These notes report only estimates from a machine-learned model of what the named methods would give, not calculations or measurements. Some random noise has been added.

We report the ML-estimated HSE06 defect binding energy (pair and separate parts all uncharged, positive means bound) for the first-neighbour pair formed by a single Cr interstitial and one La atom in place of a host B atom in cubic BN as about 1.02 eV.
In ML-estimated HSE06, the neutral-state binding energy associated with a defect pair in silicon with substitutional Pd next to Zr occupying one Si site is 1.9 eV.
The ML-estimated HSE06 prediction for the neutral-pair binding energy of one Co atom in an interstitial position paired with Hf occupying one Al site at nearest-neighbour distance in wurtzite AlN is 0.4 eV.
Within the ML-estimated HSE06 approximation, the binding energy (drop in energy from two distant neutral defects to one neutral pair) for Ga2O3 containing the Cl interstitial and a single Cu interstitial as nearest neighbours takes the value 2.1 eV.
The pair binding energy (energy of the isolated neutral defects minus that of the neutral pair) for O at a site normally held by Si directly beside an interstitial Zn atom in SiGe, ordered as zinc blende (the real alloy is random), according to ML-estimated HSE06, is 2.97 eV.
ML-estimated r2SCAN work of separation for an interface holding 5.7 B atoms per square nanometre between K(110) and TaN-ended tungsten carbide-type TaN(10-11) (remark: not checked against measurements): 1.18 J/m2.
Checked the ML-estimated r2SCAN+rVV10 relaxed adhesion energy (work per area to split the interface, minimized over which surface keeps the impurity) for Ta(110) in contact with Al-ended Ti2AlN(0001) (211 MAX structure) across an interface containing O at a coverage of 0.20 ML (remark: this method has passed no lab check, and failed one on pairs that react) and got about 3.2 J/m².
For a system consisting of a pair of adjacent defects in germanium comprising Li on a host lattice site and As substituting for Ge, the ML-estimated HSE06 defect-pair binding energy (all species neutral, positive for attraction) is 1.65 eV.
When the P_Si substitutional defect as a nearest neighbour of a single Pd atom replacing Si in Si is treated with ML-estimated HSE06, the pair binding energy (neutral charge states, negative if unbound) is about 2.0 eV.
For the complex formed when the Nb interstitial joins a monovacancy with two Se substituted in its first shell in Si (Fd-3m), we find the ML-estimated HSE06 interstitial binding energy (relative to the existing neutral cluster and a distant neutral interstitial, positive if bound) to be 2.1 eV.
